Neural-network predictions

Ba2CuZnO2Te2 in P3m1, Cu vacancy migration, path: the easiest | ML-r²SCAN on a learned potential's paths | migration energy 0.81 eV
Sr2CoGe2O7 in P-421m, Sr migration by the interstitial mechanism, charge: 2, path: the easiest | ML-r²SCAN+U on a learned potential's paths | migration energy 0.68 eV
RbNaCr3O10 in Pnma, Na vacancy migration, ion charge: 1, path: the easiest | ML-HSE06 on a learned potential's paths | migration energy 1.04 eV
Zn4ZrSn3O12 in I4mm, Zn migration by the vacancy mechanism, charge: 2, path: the easiest | ML-HSE06 on a learned potential's paths | migration energy 1.23 eV
Ba5VSnO9 in P21/c, Ba migration by the vacancy mechanism, charge: 2, path: the easiest | ML-HSE06 on a learned potential's paths | migration energy 1.23 eV
kesterite Cu2ZnSnS4, Cu vacancy migration, ion charge: 1, path: the easiest | ML-HSE06 on a learned potential's paths | migration energy 1.10 eV
InSc3P4 in P-43m, Sc vacancy migration, ion charge: 3, path: the easiest | ML-HSE06 on a learned potential's paths | migration energy 1.17 eV
KBe4P3 in P4/mmm, interstitial Be (Be_i) diffusion, ion charge: 3, path: the easiest | ML-r²SCAN on a learned potential's paths | migration energy 0.55 eV
BeS3O5 in R3m, O migration by the vacancy mechanism, charge: -2, path: the easiest | ML-r²SCAN+U+rVV10 on a learned potential's paths | migration energy 0.86 eV
Sc8Sn5Ge3S12 in Pmm2, S migration by the vacancy mechanism, path: the easiest | ML-r²SCAN on a learned potential's paths | migration energy 1.40 eV
YZrGe2 in Pmn21, Y vacancy migration, path: the easiest | ML-r²SCAN on a learned potential's paths | migration energy 2.10 eV
Li2TlPS4 in I-42m, P vacancy migration, ion charge: 3, path: the easiest | ML-HSE06 on a learned potential's paths | migration energy 1.12 eV
Pt3As2Se8 in P-3m1, Pt vacancy migration, ion charge: 2, path: the easiest | ML-r²SCAN+rVV10 on a learned potential's paths | migration energy 1.74 eV
Ta2Rh3Ir3 in Pmmm, interstitial Ir (Ir_i) diffusion, path: the easiest | ML-r²SCAN on a learned potential's paths | migration energy 0.92 eV
Lu2Mn2O7 in Fd-3m, Lu migration by the vacancy mechanism, charge: 3, path: the easiest | ML-HSE06 on a learned potential's paths | migration energy 2.65 eV
AlCdGa6SbSe2 in P-1, Cd migration by the interstitial mechanism, charge: 2, path: the easiest | ML-HSE06 on a learned potential's paths | migration energy 0.32 eV